Estimated by a model fitted to DFT

Crystal  Theory  Remark  Ideal work of separation [J m-2]
Fm-3m ThN(100) on top of Cmce BaSiN₂(010)  ML-predicted r2SCAN+rVV10  this method failed a lab check: work of separation  0.61
Im-3m W(111) on Fd-3m Si(111)  ML-predicted r2SCAN+rVV10  this method failed a lab check: work of separation  4.5
Cu₃Au(111) coating on WSi₂(110)  ML-predicted r2SCAN+rVV10  this method has passed no lab check, and failed one on pairs that react  3.16
P6₃/mmc V₂AlC(0001) on top of C2/c SrAl₄O₇(110)  ML-predicted r2SCAN+rVV10  this method failed a lab check: work of separation  2.24
Fm-3m Fe₃Si(111) on top of P2₁3 PtAl(111)  ML-predicted r2SCAN+rVV10  -  4.94
Cmcm CaTi₂O₄(001) on top of R-3c ZnCO₃(10-14)  ML-predicted r2SCAN+rVV10  this method failed a lab check: work of separation  1.7
NiAl(110) coating on Ti-terminated Ti₃AlC₂(0001)  ML-predicted r2SCAN+rVV10  this method has passed no lab check, and failed one on pairs that react  4.08
Im-3m Nb(110) on top of I-42d CuBSe₂(110)  ML-predicted r2SCAN+rVV10  this method failed a lab check: work of separation  2.43